# A fitted model's guesses for materials that may not exist (not simulated directly)

[ML-r²SCAN+U] monoclinic Fe4W2O9 in C2/c, monoclinic: separation between the lowest conduction band and the next one of the same spin = 0.01 eV
[ML-DFT (r2SCAN)] orthorhombic Ca6Sc3Zn5GaRh7 in Cmmm, orthorhombic: Q_LSP (−ε′/ε″) at 633 nm = 0.35
[ML-r²SCAN+U] triclinic CaMnTeO6 in P-1, triclinic: saturation magnetic polarisation J_s = 0.004 T
[ML-hybrid DFT (HSE06)] SrYSe2F in P4/nmm: α_el = 17.7 Å³ per formula unit
[ML-DFT (r2SCAN)] tetragonal MnFe2Pt3 in P4/mmm, tetragonal: resistivity–mean free path product (ρλ) = 12.3 ×10⁻¹⁶ Ω m²
[ML-r²SCAN shifted to the HSE06 gap] orthorhombic Cs5Ca3Cd2F25 in Cmcm, orthorhombic: n_∞ = 1.598
[ML-DFT (r2SCAN)] monoclinic Ba3Y4Th8Sn5Ge10 in Cm, monoclinic: Re(ε) at 633 nm = 7.7
[ML-r²SCAN+rVV10] rhombohedral TaPo2Pt3Se2 in R-3m, rhombohedral: resistivity–mean free path product (ρλ) = 21.6 ×10⁻¹⁶ Ω m²